NaBaBiUO7 in P21/m, (12-1) facet
functional: ML-r²SCAN
ionization energy: 6.19 eV

BaAg2Sn in R-3m
functional: ML-r²SCAN
formation energy: -0.37 eV/atom

In0.5Al0.5Sb/AlSb (substrate: InP(001))
functional: ML-HSE06 + SOC
remark: this method failed a lab check
electron barrier from the first layer into the second: 0.03 eV

Cs2CdZn2O4 in C2/m
functional: ML-HSE06
estimated band gap: 2.83 eV

Al7In2B4Sb13 in R-3, sodium interstitial defect
functional: an ML model of the study of a defect (r²SCAN+rVV10, against HSE06's band edges)
remark: further charges may be stable
defect's formation energy in mid-gap, under the growth that favours it: 0.99 eV

amorphous TeTiOx (Te:Ti = 80:20)
functional: ML-r²SCAN+rVV10
remark: a learned potential made the glass
formation energy: -1.51 eV/atom

trigonal MgI2(01-11)/cubic LuNiSb(100) junction
functional: ML-r²SCAN+rVV10 with HSE06 band edges
valence offset (film less substrate): -3.09 eV

Cd2PaNpO8 in Cmmm
functional: ML-r²SCAN
bulk modulus: 128 GPa

Al(111)/Nb-terminated Nb2AlC(0001)
functional: ML-r²SCAN+rVV10
remark: this method failed a lab check
work of separation: 4.03 J/m²

Pt3RhSi4 in Pmn21
functional: ML-r²SCAN
phonon-limited resistivity at 300 K: 42.2 μΩ cm

Ba2Pu3Ti3S13 in C2/m, barium vacancy diffusion, ion charge: 2, path: the easiest
functional: ML-r²SCAN+U on a learned potential's paths
migration barrier: 1.55 eV

Ra2LaAsO6 in Fm-3m
functional: ML-r²SCAN
bulk modulus: 136 GPa

amorphous In44Sn43Si13 oxide
functional: ML-r²SCAN
remark: a learned potential made the glass
static dielectric constant: 13.9

Os(0001)/SnO2(110)
functional: ML-r²SCAN+rVV10 with HSE06 band edges
electron barrier: 0.09 eV

Rb2Li2ZrSe4 in P42/mcm
functional: ML-HSE06
estimated band gap: 3.28 eV

Bi2TeSe5 in P21/m
functional: ML-r²SCAN+rVV10
remark: without LO-TO splitting
highest zone-center phonon frequency: 223 cm-1